Estimates, from a fitted model

Columns: ML-estimated thermal conductivity [W/(m K)]; ML-estimated formation enthalpy [eV/atom]; ML-estimated shear modulus [GPa]; ML-estimated Debye temperature θ_D [K]
CuCr1.16Sn0.84S4 | 1.35, -0.68, 35.2, 310
CaCoHf2S6 | 1.71, -1.65, 31.6, 270
Sr0.98Zn0.02Te (F-43m, #216) | 4.27, -1.94, 21.6, 200
BiCuOCl2 | 0.79, -1.02, 21.3, 210
Ni2Al5Y3Se14 | 1.24, -1.27, 22.5, 240
Si2.96Ge0.04N3.71O0.22 | 30.3, -1.33, 120, 930
NiCS3 | 4.72, -0.22, 24.0, 310
Sr0.7Eu1.3GeSe4 | 0.95, -1.51, 18.6, 200
CdDy2O4 | 3.38, -3.15, 51, 340
NbFeSr2O6 | 3.41, -2.91, 77, 480
AgCsS | 0.61, -0.83, 7.8, 130
Nb3Fe0.7Co0.3S6 | 2.81, -1.16, 55, 370
Y2Co11.7Ir0.3P7 | 3.69, -0.80, 96, 480
NaTlI2 | 0.369, -1.01, 7.3, 120
Fe1.94Mg0.06SiO4 (Pnma, #62) | 2.90, -2.22, 51, 510
Eu15MgSiSn6As20 | 1.10, -0.99, 27.4, 210
Sr2IrS4 | 1.46, -1.47, 28.1, 260
Mg0.52Ca0.48SnO3 | 5.4, -2.51, 82, 530
Zn0.95Be0.05Se | 7.4, -0.86, 30.0, 280
InLaBa2Se5 | 0.66, -1.86, 21.7, 200
ScSiSe3 | 3.55, -1.23, 20.8, 230
Cu3SiP7 | 3.88, -0.22, 55, 430
PrAl3AsP3 | 3.50, -0.95, 42.3, 400
SnAg2BeS4 | 0.87, -0.52, 22.3, 260